Estimates only: a machine-learned model predicted what each named method would give, and no value below is a calculation or measurement. Some random noise has been added.

Going by estimated r2SCAN+rVV10, the interfacial work of separation for the interface between Al(001) and rutile-type TiO<sub>2</sub>(110) containing C at 0.92 monolayer coverage (remark: this method failed a lab check: a work of adhesion's change between two substrates) should be 0.89 J m-2.
Using estimated r2SCAN, we find that the interfacial work of separation (both surfaces relaxed, impurity retained by the one that binds it more strongly) for an overlayer of Ni(001) on Nb<sub>2</sub>O<sub>5</sub>(110) with F impurities at 1.4e15 cm⁻² at the buried interface (remark: not checked against measurements) is 0.28 J m-2.
In this work, the interfacial work of separation (both surfaces relaxed, impurity retained by the one that binds it more strongly) for the Cu(111)/LaScO<sub>3</sub>(100) stack with an amount of H equivalent to 0.29 ML between the layers (remark: this method failed a lab check: a work of adhesion's change between two substrates) at the estimated r2SCAN+rVV10 level is 1.1 J m-2.
For the interface between RuAl(110) and ReB<sub>2</sub>(10-10) containing 1/4 ML of Si (remark: not checked against measurements), we find the estimated r2SCAN relaxed work of separation (impurity left on the energetically preferred surface) to be 2.87 J m-2.
Going by estimated r2SCAN+rVV10, the relaxed work of separation (impurity left on the energetically preferred surface) for Cu(111) on Sc-ended ScB<sub>2</sub>(0001) with an amount of N equivalent to 0.57 ML where the two meet (remark: this method has passed no lab check, and failed one on pairs that react) should be about 3.17 J m-2.
When Al<sub>3</sub>Sc(111)/C49-type TiSi<sub>2</sub>(001) with 0.60 ML of B between film and substrate (remark: this method has passed no lab check, and failed one on pairs that react) is treated with estimated r2SCAN+rVV10, the interfacial work of separation is 2.42 J m-2.
Question: For Ta(110) bonded to Pd<sub>2</sub>Si(10-11) with 0.18 ML of N in between (remark: not checked against measurements), what is the relaxed interfacial work of separation in estimated r2SCAN? Answer: 2.69 J m-2.
The estimated r2SCAN+rVV10 value of the work of adhesion (energy per area to part the interface into relaxed surfaces, leaving the impurity where the energy is lower) for a film of Ag(111) on TeO<sub>2</sub>(101) with 10.4 atoms/nm² of Cl at the interface (remark: this method failed a lab check: a work of adhesion's change between two substrates) is about 0.6 J m-2.
We report the estimated r2SCAN work of separation for an interface holding an amount of Mn equivalent to 3/4 ML between CuAu(101) and B-ended NbB<sub>2</sub>(0001) (remark: not checked against measurements) as 2.6 J m-2.
